At the ML-r²SCAN level, Li6Gd14Lu7I7O32 (P4/mmm) shows a polaronic binding energy of a conduction electron of 167 meV.
According to ML-r2SCAN+rVV10 and r2SCAN, RbCa2I5 (I4/mcm) has a polaronic binding energy of a conduction electron of 70 meV.